Estimates for ideal, clean interfaces

At the surrogate r²SCAN+rVV10 level, the MgB-ended MgB2 (10−14)/TiAl (101) interface (remark: this method has passed no lab check, and failed one on pairs that react) shows an ideal work of separation (W_sep) of 2.74 J/m². At the surrogate r²SCAN+rVV10 level, tetragonal TaMoN (001) with a hexagonal C (0001) overlayer shows a separation work of 0.64 J/m². At the surrogate r²SCAN+rVV10 level, the ZnAl2O4 (001)/Pt (001) interface (remark: this method failed a lab check: a work of adhesion's change between two substrates) shows an ideal work of separation (W_sep) of 1.56 J/m². According to surrogate r²SCAN+rVV10, cubic HoTl (111) with an anti-ThCr2Si2-type Gd2BiO2 (001) overlayer has a separation work of 2.31 J/m². According to surrogate r²SCAN+rVV10, R-3m CuGaO2(01-12) on Pbam PbZrO3(001) has a separation work of 1.65 J/m². According to surrogate r²SCAN+rVV10, C2/m NbAs2(001) on P63/mmc Ti(10-10) has a separation work of 4.47 J/m². At the surrogate r²SCAN+rVV10 level, monoclinic Lu2SiO5 (10-1) with a β′-NbRu (110) overlayer (remark: this method failed a lab check: work of separation) shows a separation work of 1.6 J/m². According to surrogate r²SCAN+rVV10, the MoN (0001)/Ce (001) interface (remark: this method has passed no lab check, and failed one on pairs that react) has an ideal work of separation (W_sep) of 4.18 J/m².